Estimated by a model fitted to DFT

When Pd diffusing interstitially in zirconium(IV) oxide (P2₁/c, No. 14) (monoclinic, singly positive) is calculated with ML-predicted HSE06, the migration barrier is 2.71 eV.
We ran ML-estimated HSE06 on Ru migration by the interstitial mechanism in HfO2 (P21/c) (monoclinic, charge +4) and found that its migration barrier is 3.04 eV.
We ran ML-predicted r2SCAN on vacancy-assisted diffusion of substitutional Si on Ge sites in germanium (Fd-3m, No. 227) (diamond-cubic, singly negative) and found that its migration barrier is 0.98 eV.
We ran ML-predicted r2SCAN on vacancy-assisted diffusion of substitutional Lu on Ga sites in gallium sesquioxide (C2/m, No. 12) (β-phase, triply negative) and found that its migration barrier is 2.08 eV.
When vacancy-assisted diffusion of substitutional Nb on Si sites in elemental silicon (Fd-3m, No. 227) (diamond-cubic, singly positive) is calculated with ML-predicted r2SCAN, the migration barrier is 1.89 eV.
When Pd migration by the vacancy mechanism in Ir (Fm-3m) (fcc, on Ir's site, paired with a vacancy of Ir) is calculated with ML-estimated r2SCAN, the migration barrier is 2.48 eV.
We ran ML-predicted r2SCAN on As diffusing interstitially in trisilicon tetranitride (P6₃/m, No. 176) (β-phase, net charge 0) and found that its migration barrier is 0.26 eV.
We ran ML-estimated HSE06 on Cl diffusing interstitially in carbon (Fd-3m, No. 227) (diamond-cubic, net charge 0) and found that its migration barrier is 1.97 eV.
When Mn diffusing interstitially in boron monoarsenide (F-43m, No. 216) (zinc-blende, singly positive) is calculated with surrogate HSE06, the migration barrier is 1.87 eV.
We ran ML-r2SCAN on Fe migration by the vacancy mechanism in SnO2 (P42/mnm) (rutile, on Sn's site, paired with a vacancy of Sn, charge -3) and found that its migration barrier is 2.87 eV.
When Ti migration by the vacancy mechanism in ZnSe (F-43m) (zinc-blende, on Zn's site, paired with a vacancy of Zn, charge 0) is calculated with surrogate HSE06, the migration barrier is 1.56 eV.
We ran ML-HSE06 on Y diffusing interstitially in indium gallium zinc oxide (P2/m, No. 10) (ordered crystalline, triply positive) and found that its migration barrier is 1.46 eV.
When vacancy-assisted diffusion of substitutional Fe on Co sites in cobalt metal (P6₃/mmc, No. 194) (hcp) is calculated with ML-r2SCAN, the migration barrier is 0.74 eV.
When H diffusing interstitially in nickel disilicide (Fm-3m, No. 225) (fluorite-type) is calculated with ML-estimated r2SCAN, the migration barrier is 0.51 eV.
We ran ML-predicted r2SCAN on Au migration by the interstitial mechanism in Cu2O (Pn-3m) (cuprite, charge +1) and found that its migration barrier is 0.52 eV.
We ran ML-r2SCAN on vacancy-assisted diffusion of substitutional Fe on Ti sites in titanium(IV) oxide (P4₂/mnm, No. 136) (rutile, net charge -5) and found that its migration barrier is 1.61 eV.
We ran surrogate r2SCAN on Au diffusing interstitially in yttrium(III) fluoride (Pnma, No. 62) (orthorhombic, singly positive) and found that its migration barrier is 1.2 eV.
When F diffusing interstitially in zinc monosulfide (F-43m, No. 216) (zinc-blende, singly positive) is calculated with ML-predicted r2SCAN, the migration barrier is 1.26 eV.
We ran ML-r2SCAN on vacancy-assisted diffusion of substitutional C on P sites in indium monophosphide (F-43m, No. 216) (zinc-blende, doubly negative) and found that its migration barrier is 2.17 eV.
We ran estimated HSE06 on Mo diffusing interstitially in disilicon dinitride oxide (Cmc2₁, No. 36) (orthorhombic, triply positive) and found that its migration barrier is 0.92 eV.
When Ag migration by the vacancy mechanism in GaP (F-43m) (zinc-blende, on Ga's site, paired with a vacancy of Ga, charge -5) is calculated with estimated r2SCAN, the migration barrier is 1.98 eV.
We ran ML-predicted r2SCAN on W diffusing interstitially in moly disulfide (P6₃/mmc, No. 194) (bulk 2H, net charge +6) and found that its migration barrier is 1.6 eV.
When Cl diffusing interstitially in strontium titanium trioxide (I4/mcm, No. 140) (tetragonal, triply positive) is calculated with estimated r2SCAN, the migration barrier is 1.79 eV.
We ran ML-estimated r2SCAN on Fe migration by the vacancy mechanism in SiC (F-43m) (3C, on C's site, paired with a vacancy of C, charge -2) and found that its migration barrier is 4.76 eV.